ML-r2SCAN+rVV10 with HSE06 band edges predicts that the V_Cd defect in Ag1 Cd1 Ge1 Li1 Se4 (I4̄) (remark: further charges may be stable) has a (0/-) CTL above the VBM of 0.4 eV.

ML-r2SCAN with HSE06 band edges gives Mn vacancy in MnRhBr4 (P-42c) (remark: further charges may be stable) a (0/-) CTL above the VBM of 1.0 eV.

ML-r2SCAN+D3 gives a-Si–As–Te–Se (14 at.% Si, 53 at.% As, 7 at.% Te and 26 at.% Se) (remark: a learned potential made the glass) a predicted band gap (tail states excluded) of 1.5 eV.

ML-r2SCAN+rVV10 gives a-As–Se–S (23 at.% As, 28 at.% Se and 49 at.% S) (remark: a learned potential made the glass) a volumetric mass density of 3.3 g cm⁻³.

ML-HSE06 predicts that La1 O4 Pt2 (I4₁/a) has a predicted VBM–CBM gap of 0.0 eV.

ML-r2SCAN+rVV10 gives IST (P3̄m1) a shear modulus of 26 GPa.

ML-r2SCAN with HSE06 band edges predicts that YIr/BP(110) (remark: this method failed a lab check) has a barrier height ΦBn of 1.3 eV.

ML-r2SCAN with HSE06's shift predicts that a-P₀.₃₈Hf₀.₃₄Pb₀.₂₈Ox (remark: a learned potential made the glass; this method failed a lab check) has a predicted Tauc gap of 4.6 eV.

an ML model of a dielectric-dependent hybrid+SOC predicts that the β-AlIn₀.₂₅Ga₀.₇₅O₃/β-Al₁.₂₅In₀.₂₅Ga₀.₅O₃ heterojunction, coherently strained to (2̄01)-oriented β-Al₀.₅Ga₁.₅O₃ (remark: this method failed a lab check) has an Ec(β-Al₁.₂₅In₀.₂₅Ga₀.₅O₃) - Ec(β-AlIn₀.₂₅Ga₀.₇₅O₃) of 0.1 eV.

ML-DD-r2SCANH with spin-orbit coupling predicts that Ca5 O12 Sn7 (P3̄m1) has a predicted VBM–CBM gap of 2.5 eV.

ML-HSE06+SOC predicts that the InGaAs (68.75% In)/InAlAs (75% In) heterojunction, coherently strained to (001)-oriented InP (remark: this method failed a lab check) has an Ec(In₀.₇₅Al₀.₂₅As) - Ec(In₀.₆₈₇₅Ga₀.₃₁₂₅As) of 0.3 eV.

ML-r2SCAN gives Cu with Te in solid solution (750 K) a free energy of grain boundary segregation of -0.9 eV.

ML-r2SCAN gives Au1 O8 Rb1 W2 (P1̄) a static dielectric constant ε0 of 9.

ML-r2SCAN gives Fe1 O8 Rb3 V2 (P4/m) a predicted VBM–CBM gap of 2.0 eV.

ML-r2SCAN predicts that the a-HfO₂/crystalline ZrTcN₂ interface, with 4.5 O/nm² at the interface (remark: a learned potential made the glass; this method failed a lab check) has an effective work function of 4.7 eV.

ML-r2SCAN predicts that the (105̄) surface plane of Hg3 P20 Si10 Zn7 (C2) has an E_surf of 0.9 J m-2.

ML-r2SCAN gives the Cr_Rh + Rh_Cr antisite pair in Cr1 Rh3 (Pm3̄m) (charge: 0) a defect formation energy E_form of a closely spaced antisite pair of 0.8 eV.

ML-HSE06 predicts that the (001) surface plane of As4 Ra5 (Pnma) (from the bulk band edges) has an ionization potential of 2.3 eV.

ML-r2SCAN gives YIr/InAlAs₂(001) an interfacial energy of -0.3 J m-2.

ML-r2SCAN gives Lu1 Mo1 N1 (P4/nmm) a predicted VBM–CBM gap of 0.0 eV.

ML-r2SCAN+rVV10 gives O6 Pt1 Te1 Zn1 (P4̄2₁c) a shear modulus of 76 GPa.

ML-r2SCAN gives the (211) surface of Mn2WSi (Fm-3m) an E_surf of 3.4 J m-2.

ML-r2SCAN with HSE06 band edges gives the Al_Zn defect in zinc oxide (P6₃mc) (in the growth that favours it most) (remark: further charges may be stable) an energy of defect formation with the Fermi level at the gap centre of -1.2 eV.

ML-r2SCAN+rVV10 predicts that an isolated Ba impurity in bismuth (R3̄m) has a dissolution energy from the elemental solute of -1.3 eV.

ML-r2SCAN+U and HSE06 predicts that Ga2SiPPd2F19 (Cm) has a static dielectric constant ε0 of 5.3.

ML-r2SCAN predicts that the a-ZrO₂/CaTa interface (remark: a learned potential made the glass) has an unrelaxed work of adhesion of 3.2 J m-2.

ML-r2SCAN gives the a-HfO₂/Pd₃Rh interface (remark: a learned potential made the glass; this method failed a lab check) an effective work function of 4.8 eV.

ML-HSE06 predicts that the Br_Se defect in K2 Se3 Sn1 (P1̄) (remark: further charges may be stable) has a (+/0) CTL above the VBM of 1.7 eV.

ML-r2SCAN+rVV10 predicts that the orthorhombic Sn₂S₃(101)/body-centered cubic Na(110) interface, coincidence cell 2 (remark: this method failed a lab check) has a W_sep of 1.0 J m-2.

ML-r2SCAN gives the neutral V_S defect in Ag2 In2 S1 Se3 (C2) (S-rich) a formation enthalpy of 2.1 eV.

ML-r2SCAN gives the (332) surface plane of B1 Co2 Ga1 (I422) a vacuum work function of 4.8 eV.

ML-r2SCAN+rVV10 with HSE06 band edges gives P4/nmm BiOF(001) on C2/m MnPS3(001) an Ev(BiOF) - Ev(MnPS₃) of -0.8 eV.